Estimates, from a fitted model

Columns: ML-estimated band-gap energy [eV]; ML-estimated heat of formation [eV/atom]; ML-estimated static dielectric constant; ML-estimated characteristic Debye temperature [K]; ML-estimated melting temperature [K]
Bi1.88Sb0.12Se3: 0.52 -0.28 100 173 988
Pb0.96Sr0.04TiO3: 3.63 -2.54 138 316 1405
Mg2AgAl0.4In0.6Te4: 1.88 -0.67 8.9 181 1152
Sr2MgCu2(SeN)2: 1.23 -0.94 16.2 292 1418
Pr2Te0.9Mo0.1O2: 1.98 -3.14 20.2 276 2120
TlAlTeSe2: 1.57 -0.63 18.4 153 910
CdFeBi2Se5: 0.59 -0.40 42.6 177 1059
Co0.3Ni0.7Cl2 (R-3m): 3.34 -1.06 5.2 227 915
LiCd2AgSe4: 1.52 -0.63 10.3 181 1085
Fe2ScP3O12: 2.80 -2.53 10.1 567 1382
La2Ga0.33Sb0.97Sc0.03S5: 1.86 -1.68 23.2 261 1426
LiMgSe3Y: 2.96 -1.77 14.6 273 1458
BaScAgS3 (Cmcm): 2.23 -1.79 16.9 278 1525
Sn0.06Se0.94I2: 1.38 -0.02 9.9 107 421
TiSeO: 0.51 -2.18 36.5 298 1490
Rb9Tl4S3: 1.09 -0.66 11.3 125 812
Hf0.99Co0.01S2: 2.02 -1.76 24.6 230 1824
Fe0.4Al0.6Sb: 0.38 -0.17 28.0 290 1071
samarium orthoantimonate: 4.13 -2.66 14.4 427 2006
CeH4N4O10: 3.80 -0.84 5.2 268 507
Cs3TmV2O8: 3.58 -2.76 11.2 267 1574
K2NaGaBr6: 3.75 -1.64 7.2 155 699
Ga0.45Cd0.55Sb0.5S0.5: 1.07 -0.46 12.6 227 1150
Hg4GeSe6: 0.95 -0.26 20.6 152 951